A fitted model's guesses for materials that may not exist (not simulated directly):

With ML-r2SCAN meta-GGA, we obtain for HfY5Mg4 (space group P4/mmm) a highest plasma frequency of 2.98 eV.